Estimates for ideal, clean interfaces

1. NiS(02-21)/Ti2N(111) interface: estimated r2SCAN+rVV10 ideal work of separation (W_sep) 4 J/m^2
2. Pm-3m HfIr3(110) on Pnnm InS(100): estimated r2SCAN+rVV10 (remark: this method failed a lab check: work of separation) ideal work of separation (W_sep) 2.39 J/m^2
3. YZn(100)/CoAsS(010) interface: estimated r2SCAN+rVV10 (remark: this method failed a lab check: work of separation) ideal work of separation (W_sep) 2.9 J/m^2
4. F-43m CdTe(100) on P-3m1 MgBr2(0001): estimated r2SCAN+rVV10 ideal work of separation (W_sep) 0.18 J/m^2
5. MgAg(110)/Ag2MoO4(110) interface: estimated r2SCAN+rVV10 (remark: this method failed a lab check: work of separation) ideal work of separation (W_sep) 2.09 J/m^2
6. P21/m HfTe3(001) on Pm-3m LaPd3(100): estimated r2SCAN+rVV10 ideal work of separation (W_sep) 1.61 J/m^2
7. BeTe(111)A/K2PdCl4(100) interface: estimated r2SCAN+rVV10 ideal work of separation (W_sep) 0.21 J/m^2
8. Cu2ZnGeTe4(100)/CaNb2O4(100) interface: estimated r2SCAN+rVV10 ideal work of separation (W_sep) 1.31 J/m^2
9. P42/mnm TaO2(100) on I-42d SiO2(100): estimated r2SCAN+rVV10 (remark: this method failed a lab check: work of separation) ideal work of separation (W_sep) 2.84 J/m^2
10. R-3c ZnCO3(10-14) on Pnma PbCl2(001): estimated r2SCAN+rVV10 ideal work of separation (W_sep) 0.46 J/m^2
11. Ni(111)/AlPO4(0001) interface: estimated r2SCAN+rVV10 (remark: this method failed a lab check: work of separation) ideal work of separation (W_sep) 1.63 J/m^2
12. ZrMo2(110)/Rh(111) interface: estimated r2SCAN+rVV10 ideal work of separation (W_sep) 5.38 J/m^2